## interface of β-Al0.75Ga1.25O3 with β-In0.25Ga1.75O3, (010) orientation, at the in-plane lattice constant of β-Al0.25Ga1.75O3
an ML model of a dielectric-dependent hybrid + spin-orbit coupling results
remark: this method failed a lab check
valence band discontinuity ΔEv (positive if higher in β-Al0.75Ga1.25O3): 0.04 eV

## interface of β-Al0.25Ga1.75O3 with β-Al0.25In0.5Ga1.25O3, (001) orientation, at the in-plane lattice constant of β-AlIn0.5Ga0.5O3
an ML model of a dielectric-dependent hybrid + spin-orbit coupling results
remark: this method failed a lab check
valence band discontinuity ΔEv (positive if higher in β-Al0.25Ga1.75O3): -0.10 eV

## interface of KNb0.5Sb0.5O3 with PbHfO3, (001) orientation, at the in-plane lattice constant of KTa0.5Sb0.5O3
an ML model of a dielectric-dependent hybrid + spin-orbit coupling results
remark: this method failed a lab check
valence band discontinuity ΔEv (positive if higher in KNb0.5Sb0.5O3): -1.13 eV

## Sr0.5Ca0.5SnO3/PbSnO3 on BiScO3(001)
an ML model of a dielectric-dependent hybrid + spin-orbit coupling results
remark: this method failed a lab check
valence band discontinuity ΔEv (positive if higher in Sr0.5Ca0.5SnO3): -1.24 eV

## interface of La0.5Bi0.5InO3 with BaTiO3, (001) orientation, at the in-plane lattice constant of SrZrO3
an ML model of a dielectric-dependent hybrid + spin-orbit coupling results
remark: this method failed a lab check
valence band discontinuity ΔEv (positive if higher in La0.5Bi0.5InO3): 0.31 eV

## interface of LaGa0.75Sc0.25O3 with Sr0.5Ca0.5Hf0.25Sn0.75O3, (001) orientation, at the in-plane lattice constant of SrTiO3
an ML model of a dielectric-dependent hybrid + spin-orbit coupling results
remark: this method failed a lab check
valence band discontinuity ΔEv (positive if higher in LaGa0.75Sc0.25O3): 0.67 eV

## interface of SrHf0.5Ti0.5O3 with K0.5Na0.5Ta0.25Nb0.75O3, (001) orientation, at the in-plane lattice constant of NaTaO3
an ML model of a dielectric-dependent hybrid + spin-orbit coupling results
remark: this method failed a lab check
valence band discontinuity ΔEv (positive if higher in SrHf0.5Ti0.5O3): -0.05 eV

## interface of β-Al0.75Ga1.25O3 with β-Al0.25In0.25Ga1.5O3, (010) orientation, at the in-plane lattice constant of β-Al0.25Ga1.75O3
an ML model of a dielectric-dependent hybrid + spin-orbit coupling results
remark: this method failed a lab check
valence band discontinuity ΔEv (positive if higher in β-Al0.75Ga1.25O3): -0.01 eV

## interface of β-Al0.25In0.5Ga1.25O3 with β-Al1.5In0.5O3, (001) orientation, at the in-plane lattice constant of β-Al0.5Ga1.5O3
an ML model of a dielectric-dependent hybrid + spin-orbit coupling results
remark: this method failed a lab check
valence band discontinuity ΔEv (positive if higher in β-Al0.25In0.5Ga1.25O3): 0.46 eV

## interface of β-Al0.25Ga1.75O3 with β-Al0.75In0.5Ga0.75O3, (010) orientation, at the in-plane lattice constant of β-Al1.5In0.5O3
an ML model of a dielectric-dependent hybrid + spin-orbit coupling results
remark: this method failed a lab check
valence band discontinuity ΔEv (positive if higher in β-Al0.25Ga1.75O3): -0.02 eV

## interface of β-Al0.75In0.25GaO3 with β-Al1.25In0.25Ga0.5O3, (010) orientation, at the in-plane lattice constant of β-Al1.5In0.25Ga0.25O3
an ML model of a dielectric-dependent hybrid + spin-orbit coupling results
remark: this method failed a lab check
valence band discontinuity ΔEv (positive if higher in β-Al0.75In0.25GaO3): 0.19 eV

## interface of β-Al1.25In0.5Ga0.25O3 with β-Al0.25In0.25Ga1.5O3, (010) orientation, at the in-plane lattice constant of β-AlGaO3
an ML model of a dielectric-dependent hybrid + spin-orbit coupling results
remark: this method failed a lab check
valence band discontinuity ΔEv (positive if higher in β-Al1.25In0.5Ga0.25O3): -0.13 eV

## interface of La0.5Bi0.5YO3 with Sr0.5Pb0.5SnO3, (001) orientation, at the in-plane lattice constant of LaInO3
an ML model of a dielectric-dependent hybrid + spin-orbit coupling results
remark: this method failed a lab check
valence band discontinuity ΔEv (positive if higher in La0.5Bi0.5YO3): 0.52 eV

## interface of β-Al0.5In0.25Ga1.25O3 with β-AlGaO3, (001) orientation, at the in-plane lattice constant of β-In0.25Ga1.75O3
an ML model of a dielectric-dependent hybrid + spin-orbit coupling results
remark: this method failed a lab check
valence band discontinuity ΔEv (positive if higher in β-Al0.5In0.25Ga1.25O3): 0.15 eV

## interface of β-Al0.75Ga1.25O3 with β-Al1.25In0.25Ga0.5O3, (−201) orientation, at the in-plane lattice constant of β-Al0.25Ga1.75O3
an ML model of a dielectric-dependent hybrid + spin-orbit coupling results
remark: this method failed a lab check
valence band discontinuity ΔEv (positive if higher in β-Al0.75Ga1.25O3): -0.01 eV

## interface of β-In0.25Ga1.75O3 with β-Al0.5In0.5GaO3, (−201) orientation, at the in-plane lattice constant of β-Al1.25In0.5Ga0.25O3
an ML model of a dielectric-dependent hybrid + spin-orbit coupling results
remark: this method failed a lab check
valence band discontinuity ΔEv (positive if higher in β-In0.25Ga1.75O3): -0.27 eV